Estimates, from a fitted model

For each compound: ML-estimated dielectric constant; ML-estimated bulk modulus [GPa]; ML-estimated characteristic Debye temperature [kelvin]; ML-estimated Young's modulus [GPa]
Sr2FeSi2O7 = 9 100 457 110
SrSn(GeO3)3 (space group P-6c2) = 8 100 416 110
CaPbSnO5 (space group C2/c, #15) = 15 120 365 130
CaW0.91Mo0.09O4 = 11 80 342 90
AgIr(MoO4)2 = 13 130 315 100
HfCdF6 = 5.5 37 245 54
RbNaO = 11 36 264 40
GdGa3Pb2O8 = 21 78 302 90
Ba2DyNbLa0.0004Ce0.0176O6.04 = 41 150 431 200
Na3VO4 = 6.9 47 427 61
La2MnO4 = 24 120 384 140
RbCuF3 = 7.0 49 303 69
Ca2YSbO6 = 16 150 537 200
CaNi15O16 = 12 190 602 230
Ca0.53Sr0.47MnO3 = 37 170 576 240
Sr2MnTi2O7 = 35 130 471 160
Eu2CoTiO6 = 26 170 432 190
WRh2O6 = 18 240 451 220
Ba3MgNb1.5Ta0.5O9 = 30 140 452 210
KZn4As3O12 = 8 63 361 74
YB3Pb4O10 = 27 60 285 74
Cs0.92Rb0.08Br = 6.6 16 144 21
La2Sn3CO11 = 15 130 384 120
In0.03Al0.97NdO3 = 22 190 583 280
SrZr(GeO3)3 = 10 100 430 120
Cs7Ge3F19 = 5.5 20 171 20
Er2MnNiS6 = 18 71 293 90
Ge3(AlO3)4 = 6.9 130 625 190
Mg2ZnSi2O7 = 7.3 120 596 130
Ca2LaSbO6 = 18 130 471 170
Si2As2O = 10 38 304 58
Ba2Ho0.8Lu0.2TaCe0.018O6.036 = 34 150 421 220